A machine-learned model estimated all of the following values to approximate the stated functional; they are not calculations or measurements. Some random noise has been added.

The interfacial work of separation (both surfaces relaxed, impurity retained by the one that binds it more strongly) that ML-estimated r2SCAN+rVV10 assigns to the Sn(100)/Ti-ended Ti3SiC2(0001) (312 MAX structure) stack with B at a dose of 1.1e15 cm^-2 between the layers (remark: this method has passed no lab check, and failed one on pairs that react) is 2.3 J/m².
The ML-estimated HSE06 functional places the pairwise binding energy for an extra N atom between lattice sites immediately neighbouring a single Zr interstitial in wurtzite AlN (remark: all defects neutral) at 4.58 eV.
According to ML-estimated HSE06, the pair binding energy for the W-on-Ge substitution next to a single Mg atom replacing Ge in SiGe (remark: all defects neutral) equals 0.93 eV.
The predicted interface segregation energy for the amorphous In0.9P0.1O1.6/Si(001) heterointerface hosting a single Li interstitial (remark: an idealized interface; a learned potential made the glass), using ML-estimated r2SCAN, is -2.3 eV.
For the minimum segregation energy (interface minus semiconductor interior, at the most favourable site) of the Al interstitial placed at the Sr-on-Si(111) interface (remark: an idealized interface), ML-estimated r2SCAN yields about -3.0 eV.
In the case of the nearest-neighbour configuration of Hf substituting for Ti and one Sb atom in place of a host O atom in TiO2 (P42/mnm), the neutral-state binding energy from ML-estimated HSE06 is 0.0 eV.
Within the ML-estimated HSE06 approximation, the pairing energy (isolated neutral defects minus neutral pair, positive if bound) for a defect pair in ZnTe with the Cu_i defect next to Nb at an interstitial site takes the value about 0.7 eV.
Going by ML-estimated r2SCAN, the segregation energy for a substitutional Bi atom at the interface that SiGe(001) forms with Hf (hcp) (remark: an idealized interface) should be about -2.19 eV.
With ML-estimated HSE06, the pair stabilization energy (energy saved by combining two neutral defects into a neutral complex) for the Li_i defect next to N at an interstitial site in Si is 1.61 eV.
If you need the minimum segregation energy (interface minus semiconductor interior, at the most favourable site) for the Pt_i defect at the interface of SiGe(001) with an overlayer of Cr3Si (A15) (remark: an idealized interface), ML-estimated r2SCAN gives about -3.0 eV.
Estimated segregation energy (minimum dopant energy over interface sites minus its energy within the semiconductor) for a substitutional S atom at the interface of Y3Si5 (AlB2 type with ordered vacancies) on SiGe(001) (remark: an idealized interface) (ML-estimated r2SCAN): -3.2 eV.
The ML-estimated HSE06 number for the incremental binding energy (separate cluster and interstitial minus the combined complex, all neutral) of interstitial Fe trapped by a complex of one vacancy and two In on adjoining lattice sites in Si (Fd-3m) is about 2.0 eV.
Going by ML-estimated r2SCAN, the energy of segregation (dopant at the optimal interface site minus dopant in the semiconductor) for Cr at an interstitial site at the interface of CaGe2 on Si(111) (remark: an idealized interface) should be about -0.4 eV.
What does ML-estimated HSE06 give for the neutral complex binding energy of Sr substituting for W adjacent to the Ta_i defect in bulk 2H-WSe2? about 2.1 eV.
